{"formula": "Sn in hcp Co at 900 K", "xc": "ML-DFT (r2SCAN)", "grain boundary segregation free energy [eV]": -0.6}
{"formula": "Ir in Pt at 800 K", "xc": "ML-DFT (r2SCAN)", "grain boundary segregation free energy [eV]": 0.1}
{"formula": "Sr in the Ni matrix (T = 850 K)", "xc": "ML-DFT (r2SCAN)", "grain boundary segregation free energy [eV]": -2.2}
{"formula": "F in the Cu matrix (T = 700 K)", "xc": "ML-DFT (r2SCAN)", "grain boundary segregation free energy [eV]": -0.9}
{"formula": "Sr in the Rh matrix (T = 750 K)", "xc": "ML-DFT (r2SCAN)", "grain boundary segregation free energy [eV]": -1.8}
{"formula": "P in the Cu matrix (T = 550 K)", "xc": "ML-DFT (r2SCAN)", "grain boundary segregation free energy [eV]": -0.9}
{"formula": "Sn in Pd at 550 K", "xc": "ML-DFT (r2SCAN)", "grain boundary segregation free energy [eV]": -0.3}
{"formula": "Ge in the W matrix (T = 900 K)", "xc": "ML-DFT (r2SCAN)", "grain boundary segregation free energy [eV]": -1.5}
{"formula": "P in the Mo matrix (T = 550 K)", "xc": "ML-DFT (r2SCAN)", "grain boundary segregation free energy [eV]": -1.8}
{"formula": "Rh in the Ru matrix (T = 800 K)", "xc": "ML-DFT (r2SCAN)", "grain boundary segregation free energy [eV]": -0.2}
{"formula": "Sr in the Pd matrix (T = 800 K)", "xc": "ML-DFT (r2SCAN)", "grain boundary segregation free energy [eV]": -1.0}
{"formula": "Y in the Ni matrix (T = 750 K)", "xc": "ML-DFT (r2SCAN)", "grain boundary segregation free energy [eV]": -1.7}
{"formula": "Ta in the W matrix (T = 900 K)", "xc": "ML-DFT (r2SCAN)", "grain boundary segregation free energy [eV]": -0.2}
{"formula": "Zr in the Ru matrix (T = 900 K)", "xc": "ML-DFT (r2SCAN)", "grain boundary segregation free energy [eV]": -0.6}
{"formula": "Rh in the Ta matrix (T = 900 K)", "xc": "ML-DFT (r2SCAN)", "grain boundary segregation free energy [eV]": -0.6}
{"formula": "I in Co at 800 K", "xc": "ML-DFT (r2SCAN)", "grain boundary segregation free energy [eV]": -1.3}
{"formula": "V in the Pt matrix (T = 850 K)", "xc": "ML-DFT (r2SCAN)", "grain boundary segregation free energy [eV]": 0.0}
{"formula": "In in Ta at 400 K", "xc": "ML-DFT (r2SCAN)", "grain boundary segregation free energy [eV]": -0.4}
{"formula": "Be in the Co matrix (T = 400 K)", "xc": "ML-DFT (r2SCAN)", "grain boundary segregation free energy [eV]": -0.3}
{"formula": "Mg in the Ag matrix (T = 500 K)", "xc": "ML-DFT (r2SCAN)", "grain boundary segregation free energy [eV]": -0.1}
{"formula": "P in the Ir matrix (T = 550 K)", "xc": "ML-DFT (r2SCAN)", "grain boundary segregation free energy [eV]": -1.8}
{"formula": "Tl in the Pt matrix (T = 550 K)", "xc": "ML-DFT (r2SCAN)", "grain boundary segregation free energy [eV]": -0.5}
{"formula": "Nb in the Ru matrix (T = 800 K)", "xc": "ML-DFT (r2SCAN)", "grain boundary segregation free energy [eV]": -0.3}
{"formula": "Se in the Cu matrix (T = 850 K)", "xc": "ML-DFT (r2SCAN)", "grain boundary segregation free energy [eV]": -0.8}
{"formula": "Pt-doped hcp-Co at 700 K", "xc": "ML-DFT (r2SCAN)", "grain boundary segregation free energy [eV]": -0.2}
{"formula": "Sb in the Ir matrix (T = 800 K)", "xc": "ML-DFT (r2SCAN)", "grain boundary segregation free energy [eV]": -1.0}
{"formula": "H in the Pd matrix (T = 750 K)", "xc": "ML-DFT (r2SCAN)", "grain boundary segregation free energy [eV]": -0.1}
{"formula": "Bi in the Pd matrix (T = 400 K)", "xc": "ML-DFT (r2SCAN)", "grain boundary segregation free energy [eV]": -0.5}
{"formula": "F in the Mo matrix (T = 750 K)", "xc": "ML-DFT (r2SCAN)", "grain boundary segregation free energy [eV]": -2.7}
{"formula": "C in the Rh matrix (T = 700 K)", "xc": "ML-DFT (r2SCAN)", "grain boundary segregation free energy [eV]": -0.7}
{"formula": "Ir in the Al matrix (T = 700 K)", "xc": "ML-DFT (r2SCAN)", "grain boundary segregation free energy [eV]": -0.6}
{"formula": "Ir in Ni at 400 K", "xc": "ML-DFT (r2SCAN)", "grain boundary segregation free energy [eV]": -0.2}